Machine-learning estimates, not calculations

I4/mcm Zr2Ni(110) on P63/mmc Hf(10-10) by estimated r2SCAN+rVV10 -> work of separation per unit area 3.52 J m⁻²
MgB2(10-10) (P6/mmm)/Dy(10-10) (P6_3/mmc) interface by estimated r2SCAN+rVV10 -> work of separation per unit area 4 J m⁻²
PtGe(001) (Pnma)/AgCl(100) (Fm-3m) interface by estimated r2SCAN+rVV10 (remark: this method failed a lab check: work of separation) -> work of separation per unit area 0.97 J m⁻²
YbHg(100) (Pm-3m)/In(110) (I4/mmm) interface by estimated r2SCAN+rVV10 -> work of separation per unit area 1.89 J m⁻²
NaO(10-10) (P-62m)/OsAl2(101) (I4/mmm) interface by estimated r2SCAN+rVV10 -> work of separation per unit area 2.25 J m⁻²
InGaO3(10-12) (P6_3/mmc)/YOF(0001) (R-3m) interface by estimated r2SCAN+rVV10 -> work of separation per unit area 1.13 J m⁻²
MgO2H2(0001) (P-3m1)/BeTe(110) (F-43m) interface by estimated r2SCAN+rVV10 -> work of separation per unit area 0.2 J m⁻²
C2/m NbTe2(10-1) on P42/mnm ZnF2(110) by estimated r2SCAN+rVV10 (remark: this method failed a lab check: work of separation) -> work of separation per unit area 0.28 J m⁻²
GeTe(100) (Fm-3m)/Cu3TaTe4(100) (P-43m) interface by estimated r2SCAN+rVV10 -> work of separation per unit area 0.66 J m⁻²
TiW(111) (Fd-3m) [bcc (111)]/FePt(001) (P4/mmm) interface by estimated r2SCAN+rVV10 -> work of separation per unit area 5.26 J m⁻²
Nb3Au(100) (Pm-3n)/Sr(0001) (P6_3/mmc) interface by estimated r2SCAN+rVV10 -> work of separation per unit area 2.17 J m⁻²